Crystal  Symmetry  System  Functional  Energy to exchange two nearby atoms [eV]
Ca5Ge3  I4/mcm  Ge and Ca on each other's sites, charge: 0  ML-DFT (r2SCAN)  3.61
Nb2As  #62  As_Nb–Nb_As double antisite, charge: 0  ML-DFT (r2SCAN)  3.81
lanthanum rhodate (LaRhO3)  #62  Rh_La–La_Rh double antisite, charge: 0  ML-DFT (r2SCAN)  4.06
MgZn3Sb4  Pnma  Sb and Zn on each other's sites, charge: 0  ML-r²SCAN+rVV10  1.80